Estimated by a model fitted to DFT

Task: estimate the ML-r²SCAN+rVV10 result for Bi (01-12) on top of Na₃P (10-10) (remark: this method failed a lab check: work of separation).
Answer: work of separation 0.51 J/m²